ML estimates for possibly hypothetical materials (not calculations)

## C4H6HgN8S2 in P2_1/c
ML-r2SCAN+rVV10 results
estimated E_g: 3.10 eV